compound; space group; functional; result
ordered Cs2Te0.25Se0.75; Pm, No. 6; ML-r2SCANh; static εr 7.7
Re2SI8Cl4; P-1, No. 2; ML-r2SCAN meta-GGA; optical dielectric constant calculated with r2SCAN 5.59